Calculated results with some random noise added

Compound; Space group; System; Functional; Remark; Result
wurtzite zinc monoxide; P63mc; substitutional silver on the zinc site neighboring substitutional sodium on the zinc site; approximate HSE06; -; (1-/2-) thermodynamic transition level above the valence band edge 2.11 eV
ordered Hf0.5Zr0.5O2; Pc; substitutional carbon on the oxygen site neighboring substitutional nitrogen on the oxygen site, an ordered alloy; approximate HSE06; "the host may rearrange around C_O–N_O(+7); C_O–N_O(+7) may not be converged; C_O–N_O(+5) may not be converged; a level of C_O–N_O may be missing"; (7+/5+) thermodynamic transition level above the valence band edge 0.86 eV
monoclinic ZrO2; P21/c; Cl on O's site; approximate HSE06; the host may rearrange around Cl_O(+3); (3+/1+) thermodynamic transition level above the valence band edge 0.64 eV
4H-carborundum; P63mc; substitutional beryllium on the silicon site neighboring substitutional gallium on the silicon site; approximate HSE06; -; (2-/3-) thermodynamic transition level above the valence band edge 2.16 eV
diamond cubic elemental silicon; -; nickel in an interstitial position; approximate HSE06; at or just beyond a band edge in HSE06; (1+/0) thermodynamic transition level above the valence band edge 0.46 eV
disilicon dinitride oxide; Cmc21; substitutional boron on the silicon site neighboring substitutional carbon on the nitrogen site; approximate HSE06; "B_Si–C_N(+2) has rearranged away from the named sites; the host may rearrange around B_Si–C_N(+2); B_Si–C_N can rearrange into a lower defect"; (2+/0) thermodynamic transition level above the valence band edge 0.84 eV
alpha-quartz germanium oxide; P3121; substitutional hafnium on the germanium site neighboring substitutional nitrogen on the oxygen site; approximate HSE06; the host may rearrange around Hf_Ge–N_O(+2); (2+/1+) thermodynamic transition level above the valence band edge 1.46 eV
h-BN; P63/mmc; Al on B's site next to B on N's site; approximate HSE06; Al_B–B_N(+3) may not be converged; (3+/2+) thermodynamic transition level above the valence band edge 0.23 eV
alpha-Al2O3; R-3c; Ti on Al's site next to Y on Al's site; approximate HSE06; -; (1+/0) thermodynamic transition level above the valence band edge 4.31 eV
monoclinic hafnium dioxide; P21/c; substitutional lutetium on the hafnium site neighboring fluorine in an interstitial position; approximate HSE06; "the host may rearrange around Lu_Hf–F_i(-1); Lu_Hf–F_i can rearrange into a lower defect"; (1-/2-) thermodynamic transition level above the valence band edge 1.62 eV
β-gallia; C2/m; substitutional magnesium on the gallium site; approximate HSE06; -; (0/1-) thermodynamic transition level above the valence band edge 0.8 eV
tetragonal tin(II) oxide; -; missing oxygen atom; approximate HSE06; -; (2+/0) thermodynamic transition level above the valence band edge 0.1 eV
bixbyite In2O3; Ia-3; Hf on In's site next to N on O's site; approximate HSE06; "Hf_In–N_O(+5) has rearranged away from the named sites; Hf_In–N_O(+5) may not be converged; Hf_In–N_O(+3) has rearranged away from the named sites"; (5+/3+) thermodynamic transition level above the valence band edge 0.57 eV
wurtzite GaN; P63mc; Mn on Ga's site next to interstitial Be; approximate HSE06; -; (2+/1+) thermodynamic transition level above the valence band edge 0.36 eV
diamond-cubic germanium; -; substitutional phosphorus atom neighboring a lattice vacancy; approximate HSE06; -; (2-/3-) thermodynamic transition level above the valence band edge 0.83 eV